{"formula": "(110)-oriented Ta2CaO6 surface", "sg": "Pbcn", "xc": "ML-r2SCAN", "occupied surface-state energy referenced to the valence band top [eV]": 0.43}
{"formula": "(01-11)-oriented Li2N2H18B12 surface", "sg": "P-3m1", "xc": "ML-r²SCAN+rVV10", "occupied surface-state energy referenced to the valence band top [eV]": 0.20}